Rough figures, taken from calculations and perturbed at random.

At the approximate HSE06 level, the (-2/-1) CTL above the VBM for the Ga_Si–Sc_Si center in 4H-SiC (No. 186) is 1.26 eV.
System: the La_Zr–Si_Hf center in ordered Hf0.5Zr0.5O2 (No. 7, long-range-ordered alloy) (remark: the host may rearrange around La_Zr–Si_Hf(+1)); functional: approximate HSE06; (0/+1) CTL above the VBM: about 1.35 eV.
Next is the C_O–Si_Hf center in ordered Hf0.5Zr0.5O2 (No. 7, long-range-ordered alloy), where approximate r2SCAN puts the (+1/+2) CTL above the VBM at about 2.59 eV.
The approximate r2SCAN result for the (0/+1) CTL above the VBM of a vacancy of Si next to interstitial Li in alpha-quartz SiO2 (P3221) (remark: the host may rearrange around v_Si–Li_i(+1); the host may rearrange around v_Si–Li_i(0)) is 0.7 eV.
For the B_Si–V_N center in sinoite (Si2N2O) (remark: B_Si–v_N can rearrange into a lower defect), the (-2/0) CTL above the VBM at the approximate HSE06 level of theory is 5.65 eV.
